ML-DFT-r2SCAN gives a-SiO2/(Lu,Tc)O_x/a-HfO2 (Lu:Tc = 50:50 in the interlayer) (remark: a learned potential made the glass; this method failed a lab check; the HfO2 is largely crystalline) a ΔV_th of -0.193 V.
ML-DFT-r2SCAN predicts that a-SiO2/(Ga,Ti)O_x/a-HfO2 (Ga:Ti = 50:50 in the interlayer) (remark: a learned potential made the glass; this method failed a lab check; the HfO2 is largely crystalline) has a ΔV_th of 0.046 V.
ML-DFT-r2SCAN gives a-SiO2/(Ac,Rb)O_x/a-HfO2 (Ac:Rb = 50:50 in the interlayer) (remark: a learned potential made the glass; this method failed a lab check; the HfO2 is largely crystalline) a ΔV_th of -1.340 V.
ML-DFT-r2SCAN predicts that amorphous SiO2/HfO2 with a mixed-oxide dipole layer (50% Gd, 50% Zr, 3.6×10¹⁴ cations/cm²) (remark: a learned potential made the glass; this method failed a lab check; the HfO2 is largely crystalline) has a ΔV_th of -0.257 V.
ML-DFT-r2SCAN predicts that amorphous SiO2/HfO2 with an oxide layer of 75% Ti and 25% Al (remark: a learned potential made the glass; this method failed a lab check; the HfO2 is largely crystalline) has a ΔV_th of 0.006 V.
ML-DFT-r2SCAN gives a-SiO2/(Mg,Be)O_x/a-HfO2 (Mg:Be = 75:25 in the interlayer) (remark: a learned potential made the glass; this method failed a lab check; the HfO2 is largely crystalline) a ΔV_th of -0.259 V.
ML-DFT-r2SCAN predicts that amorphous SiO2/HfO2 with an oxide layer of 50% Hg and 50% Ra (remark: a learned potential made the glass; this method failed a lab check; the HfO2 is largely crystalline) has a ΔV_th of -1.188 V.
ML-DFT-r2SCAN gives a-SiO2/(V,W)O_x/a-HfO2 (V:W = 50:50 in the interlayer) (remark: a learned potential made the glass; this method failed a lab check; the HfO2 is largely crystalline) a ΔV_th of -0.216 V.
ML-DFT-r2SCAN predicts that a-SiO2/(Sn,Ra)O_x/a-HfO2 (Sn:Ra = 50:50 in the interlayer) (remark: a learned potential made the glass; this method failed a lab check; the HfO2 is largely crystalline) has a ΔV_th of -0.736 V.
ML-DFT-r2SCAN gives a-SiO2/(Lu,Tm)O_x/a-HfO2 (Lu:Tm = 75:25 in the interlayer) (remark: a learned potential made the glass; this method failed a lab check; the HfO2 is largely crystalline) a ΔV_th of -0.234 V.
ML-DFT-r2SCAN predicts that a-SiO2/(Sc,Y)O_x/a-HfO2 (Sc:Y = 75:25 in the interlayer) (remark: a learned potential made the glass; this method failed a lab check; the HfO2 is largely crystalline) has a ΔV_th of -0.188 V.
ML-DFT-r2SCAN predicts that a-SiO2/(Sr,Sc)O_x/a-HfO2 (Sr:Sc = 75:25 in the interlayer) (remark: a learned potential made the glass; this method failed a lab check; the HfO2 is largely crystalline) has a ΔV_th of -0.958 V.
ML-DFT-r2SCAN gives a-SiO2/(Zr,Nb)O_x/a-HfO2 (Zr:Nb = 75:25 in the interlayer) (remark: a learned potential made the glass; this method failed a lab check; the HfO2 is largely crystalline) a ΔV_th of -0.087 V.
ML-DFT-r2SCAN predicts that amorphous SiO2/HfO2 with an oxide layer of 50% Th and 50% Tl (remark: a learned potential made the glass; this method failed a lab check; the HfO2 is largely crystalline) has a ΔV_th of -0.747 V.
ML-DFT-r2SCAN predicts that a-SiO2/(Be,Sm)O_x/a-HfO2 (Be:Sm = 75:25 in the interlayer) (remark: a learned potential made the glass; this method failed a lab check; the HfO2 is largely crystalline) has a ΔV_th of -0.114 V.
ML-DFT-r2SCAN gives a-SiO2/(Dy,Ho)O_x/a-HfO2 (Dy:Ho = 50:50 in the interlayer) (remark: a learned potential made the glass; this method failed a lab check; the HfO2 is largely crystalline) a ΔV_th of -0.361 V.